Properties predicted by machine learning for possibly hypothetical materials:

Crystal & Symmetry & System & Theory & Remark & Result \\
\hline
Y4Si2O7S3 & I41/amd & fluorine dopant on an oxygen site (F_O), growth conditions most conducive to defect formation & ML-r2SCAN with HSE06 band edges & further charges may be stable & midgap formation energy 0.59 eV \\
MgZn2O3 & Cm & native oxygen interstitial (O_i) & an ML model of the study of a defect (r2SCAN, against HSE06's band edges) & further charges may be stable & defect formation energy E_f (EF at midgap, most favorable chemical potentials) 2.82 eV \\